Estimates, from a fitted model

Quick answer: RbNaSO<sub>4</sub> has a room-temperature ML-estimated refractive index of 1.48.